* SrAgVO4 in Pnma, No. 62: ML-r²SCAN (remark: without LO-TO splitting) maximum zone-center phonon frequency (no LO-TO splitting) 878 cm⁻¹